Approximate values from a learned model for possibly hypothetical materials

Calculations on a-NiAlH (atomic ratio Ni:Al:H = 41:29:30, 2.458 g/cm3) with ML-r2SCAN+rVV10 (remark: a learned potential made the glass) yield an E-modulus of 163 GPa.